Within ML-r²SCAN, Sn$_{10}$TeSe (space group #71) is found to have a single-crystal elastic constant C33 of 78 GPa.
Co$_3$MnSc$_2$ (space group #166) was studied in ML-r²SCAN, where its single-crystal elastic constant C11 equals 200 GPa.